These calculated values have been blurred a little, so none is exact

wurtzite GaN [P63mc], B atom occupying a Ga site next to Zn substituting for Ga by approximate HSE06 → binding energy of the 0 complex 0.51 eV
monoclinic HfO2, lithium interstitial beside a zirconium atom occupying a hafnium site by approximate HSE06 → energy lowering upon pairing, Zr_Hf(0) + Li_i(+1) → Zr_Hf–Li_i(+1) -0.29 eV